Estimated by a model fitted to DFT

estimated r²SCAN+rVV10 run on AgCu2PS4(110)/OsP2(010) stack finished: work of separation = 0.9 J/m²